Surrogate-model predictions

compound	space group	case	functional	migration barrier [eV]
zircon-type ZrSiO4	-	interstitial indium diffusion, q = +1	estimated r2SCAN meta-GGA	0.16
bixbyite Y2O3	-	migration of the Si_O–V_O pair, q = 0	estimated r2SCAN meta-GGA	2.45
corundum Al2O3	-	interstitial carbon diffusion, q = 0	ML-r2SCAN meta-GGA	2.7
InP	F-43m	Hf migration by the interstitial mechanism, zinc-blende, charge 0	ML-estimated r2SCAN meta-GGA	1.3